## tetragonal KO2 (potassium dioxide) (space group I4/mmm)
ML-r²SCAN results
universal anisotropy index: 1.06

## orthorhombic Zn2SiO4 (zinc orthosilicate) (space group Pnma)
ML-r2SCAN+rVV10 results
universal anisotropy index: 0.56